- TiNb2O4 [C2/m]: ML-r2SCAN+U volumetric mass density 5.95 g cm⁻³